Estimates from a network trained on simulations for known or invented materials:

ML-r²SCAN predicts that Mn6Co5Ni [Immm] has a permittivity at 633 nm (ε1) of 8.2. ML-r²SCAN+rVV10 gives Th4Bi4TeAs5P [Pmmm] a permittivity at 633 nm (ε1) of 7.3. ML-r²SCAN predicts that ZrPd4Zn2Ga [P4/mmm] has a permittivity at 633 nm (ε1) of 4.0. ML-r²SCAN+rVV10 gives LaAsTe [P4/nmm] a permittivity at 633 nm (ε1) of 1.8.